{"formula": "a-SiO2/a-HfO2 interface with P–Nb oxide interlayer (cation ratio 50:50, total cation dose 10.9×10¹⁴ cm⁻²)", "xc": "ML-r2SCAN", "remark": "a learned potential made the glass; this method failed a lab check; the HfO2 is largely crystalline", "V_th shift [V]": -0.392}
{"formula": "amorphous SiO2/HfO2 stack with an oxide layer whose cations are 75% strontium and 25% zirconium", "xc": "ML-r2SCAN", "remark": "a learned potential made the glass; this method failed a lab check; the HfO2 is largely crystalline", "V_th shift [V]": -0.946}
{"formula": "amorphous SiO2/HfO2 stack with an oxide layer whose cations are 75% titanium and 25% strontium", "xc": "ML-r2SCAN", "remark": "a learned potential made the glass; this method failed a lab check; the HfO2 is largely crystalline", "V_th shift [V]": -0.395}
{"formula": "amorphous SiO2/HfO2 with an oxide layer of 75% B and 25% Sm", "xc": "ML-r2SCAN", "remark": "a learned potential made the glass; this method failed a lab check; the HfO2 is largely crystalline", "V_th shift [V]": -0.273}
{"formula": "amorphous SiO2/HfO2 with an oxide layer of 75% Be and 25% Ti", "xc": "ML-r2SCAN", "remark": "a learned potential made the glass; this method failed a lab check; the HfO2 is largely crystalline", "V_th shift [V]": 0.117}
{"formula": "amorphous SiO2/HfO2 with an oxide layer of 75% Al and 25% Ba", "xc": "ML-r2SCAN", "remark": "a learned potential made the glass; this method failed a lab check; the HfO2 is largely crystalline", "V_th shift [V]": -0.402}
{"formula": "amorphous SiO2/HfO2 with an oxide layer of 50% Nd and 50% W", "xc": "ML-r2SCAN", "remark": "a learned potential made the glass; this method failed a lab check; the HfO2 is largely crystalline", "V_th shift [V]": -0.352}
{"formula": "amorphous SiO2/HfO2 stack with an oxide layer whose cations are 75% cerium and 25% titanium", "xc": "ML-r2SCAN", "remark": "a learned potential made the glass; this method failed a lab check; the HfO2 is largely crystalline", "V_th shift [V]": -0.449}
{"formula": "amorphous SiO2/HfO2 with an oxide layer of 75% Ta and 25% V", "xc": "ML-r2SCAN", "remark": "a learned potential made the glass; this method failed a lab check; the HfO2 is largely crystalline", "V_th shift [V]": -0.285}
{"formula": "amorphous SiO2/HfO2 stack with an oxide layer whose cations are 75% molybdenum and 25% polonium", "xc": "ML-r2SCAN", "remark": "a learned potential made the glass; this method failed a lab check; the HfO2 is largely crystalline", "V_th shift [V]": -0.629}
{"formula": "amorphous SiO2/HfO2 stack with an oxide layer whose cations are 75% cesium and 25% lanthanum", "xc": "ML-r2SCAN", "remark": "a learned potential made the glass; this method failed a lab check; the HfO2 is largely crystalline", "V_th shift [V]": -1.866}
{"formula": "amorphous SiO2/HfO2 stack with an oxide layer whose cations are 75% thorium and 25% holmium", "xc": "ML-r2SCAN", "remark": "a learned potential made the glass; this method failed a lab check; the HfO2 is largely crystalline", "V_th shift [V]": -0.364}
{"formula": "amorphous SiO2/HfO2 with an oxide layer of Be", "xc": "ML-r2SCAN", "remark": "a learned potential made the glass; this method failed a lab check; the HfO2 is largely crystalline", "V_th shift [V]": 0.054}
{"formula": "amorphous SiO2/HfO2 stack with an oxide layer whose cations are 50% titanium and 50% uranium", "xc": "ML-r2SCAN", "remark": "a learned potential made the glass; this method failed a lab check; the HfO2 is largely crystalline", "V_th shift [V]": -0.208}
{"formula": "amorphous SiO2/HfO2 with an oxide layer of 50% C and 50% Ca", "xc": "ML-r2SCAN", "remark": "a learned potential made the glass; this method failed a lab check; the HfO2 is largely crystalline", "V_th shift [V]": -0.766}
{"formula": "amorphous SiO2/HfO2 with an oxide layer of 75% Na and 25% Ti", "xc": "ML-r2SCAN", "remark": "a learned potential made the glass; this method failed a lab check; the HfO2 is largely crystalline", "V_th shift [V]": -1.326}